{"formula": "Y3GaO", "sg": "Pnma", "xc": "ML-DFT (r2SCAN)", "θD [K]": 358}
{"formula": "LiMn₃Os₂O₉", "sg": "Imm2", "xc": "ML-DFT (r2SCAN)", "θD [K]": 448}
{"formula": "RaMnRuS6", "sg": "P312", "xc": "ML-r²SCAN+U", "θD [K]": 248}
{"formula": "Zr₄NiAl₃", "sg": "Pmm2", "xc": "ML-DFT (r2SCAN)", "θD [K]": 389}
{"formula": "PbTe₅", "sg": "Cmcm", "xc": "ML-r²SCAN+rVV10", "θD [K]": 129}
{"formula": "Ba₄InAu₄", "sg": "P4₂/nmc", "xc": "ML-r²SCAN+rVV10", "θD [K]": 127}
{"formula": "Zn₂ZrO₄", "sg": "P4₃22", "xc": "ML-r²SCAN+U", "θD [K]": 460}
{"formula": "Ta₂AlN", "sg": "R3m", "xc": "ML-DFT (r2SCAN)", "θD [K]": 452}
{"formula": "Zr₁₆InCu₃NiSn₃", "sg": "P6₃/mmc", "xc": "ML-DFT (r2SCAN)", "θD [K]": 326}
{"formula": "Sc₂Al₆InNi₆", "sg": "Cc", "xc": "ML-DFT (r2SCAN)", "θD [K]": 461}
{"formula": "AgScGeS₄", "sg": "Imma", "xc": "ML-DFT (r2SCAN)", "θD [K]": 309}
{"formula": "beta-tetrabromosilane", "xc": "ML-r²SCAN+rVV10", "θD [K]": 128}
{"formula": "Ta₂Mn₂InSb", "sg": "P6̄2m", "xc": "ML-DFT (r2SCAN)", "θD [K]": 287}
{"formula": "Ru₄C", "sg": "Pm3̄m", "xc": "ML-DFT (r2SCAN)", "θD [K]": 576}
{"formula": "LaYAsS", "sg": "R3m", "xc": "ML-r²SCAN+rVV10", "θD [K]": 343}
{"formula": "VCr₂Ge", "sg": "P4₂/mmc", "xc": "ML-DFT (r2SCAN)", "θD [K]": 554}